Surrogate-model predictions for known or invented materials (not calculations):

ML-r2SCAN meta-GGA gives Ni2IrLa intermetallic (P4/mmm, no. 123) a bulk over shear modulus of 2.72.